Values estimated by a neural network.

| Compound | Space group | System | Functional | Remark | Charge-state transition level (+/0) referenced to the VBM [eV] |
|---|---|---|---|---|---|
| Sr4Zn4Ge19 | I-43m | interstitial H | ML-r2SCAN with HSE06 band edges | further charges may be stable | 0.53 |
| ScGa$_{3}$C$_{3}$ (scandium gallium carbide) | P6$_{3}$/mmc | Hf substitutional on Sc | ML-r2SCAN with HSE06 band edges | further charges may be stable | 0.80 |
| KLi4AsW3O14 | P-1 | O vacancy | ML-r2SCAN with HSE06 band edges | further charges may be stable | 3.05 |
| MoN2 | Fd-3m | O on N's site | ML-DFT-HSE06 | further charges may be stable | 1.11 |
| HfTh2SiO8 | I41/amd | Sb on O's site | ML-DFT-r2SCAN | further charges may be stable | 3.10 |
| SrMg$_{2}$N$_{2}$ (strontium magnesium nitride) | P$\bar{3}$m1 | interstitial Mg | ML-DFT-HSE06 | further charges may be stable | 2.98 |
| TmSb$_{3}$O$_{7}$F$_{4}$ | P2$_{1}$/c | interstitial F | ML-DFT-HSE06 | further charges may be stable; 4f levels left out | 1.26 |
| Er$_{2}$HfS$_{5}$ (erbium hafnium sulfide) | Pnma | Sb substitutional on S | ML-DFT-HSE06 | further charges may be stable; 4f levels left out | 1.03 |